These calculated values have been blurred a little, so none is exact.

For the Te-vacancy pair (Te(Sb)–v(Ga)) in zinc-blende GaSb, the approximate HSE binding energy of the complex (neutral defects, energy cost of separating the pair) is 1.4 eV.
We report the approximate HSE binding energy of the complex (neutral defects, energy cost of separating the pair) for the Al-B pair (Al(C)–B(C)) in diamond (C) as about 2.6 eV.
For reference, the approximate HSE binding energy of the complex (neutral defects, energy cost of separating the pair) for Sn on Hf's site next to interstitial Li in monoclinic HfO2 (P21/c) is 1.2 eV.
This section concerns a vacancy of O next to a vacancy of Sr in tetragonal SrTiO3 (I4/mcm) (remark: sensitive to the host's soft mode; the perfect host can distort, which the reference lacks; the host may rearrange around v_Sr(0)), whose binding energy of the complex (neutral defects, energy cost of separating the pair) in approximate HSE is 6.23 eV.
The short answer is that the approximate HSE binding energy of the complex (neutral defects, energy cost of separating the pair) for interstitial H next to interstitial H in bixbyite In2O3 (Ia-3) is -0.12 eV.
Turning to the Si-Si pair (Si(Ga)–Si(Ga)) in wurtzite GaN (P63mc, #186), the approximate HSE binding energy of the complex (neutral defects, energy cost of separating the pair) amounts to about -0.4 eV.
The approximate HSE value of the binding energy of the complex (neutral defects, energy cost of separating the pair) for the H-H pair (H(i)–H(i)) in hexagonal BN is about 3.98 eV.
For Si on Al's site next to a vacancy of Al in alpha-Al2O3 (R-3c) (remark: Si_Al–v_Al can rearrange into a lower defect; v_Al can rearrange into a lower defect), the binding energy of the complex (neutral defects, energy cost of separating the pair) at the approximate HSE level of theory is about 7.31 eV.
Note that the approximate HSE binding energy of the complex (neutral defects, energy cost of separating the pair) for the F-Sc pair (F(O)–Sc(Hf)) in monoclinic HfO2 (P21/c, #14) is 6.06 eV.
Density functional theory with approximate HSE puts the binding energy of the complex (neutral defects, energy cost of separating the pair) for C on O's site next to Si on Hf's site in HfZrO4 (Pc, an ordered alloy) at about 2.22 eV.
We report the approximate HSE binding energy of the complex (neutral defects, energy cost of separating the pair) for Si on Ga's site next to interstitial H in zinc-blende GaAs (F-43m) as about 1.67 eV.
The binding energy of the complex (neutral defects, energy cost of separating the pair) obtained with approximate HSE for Li on Ga's site next to S on N's site in wurtzite GaN (P63mc) is 4.23 eV.
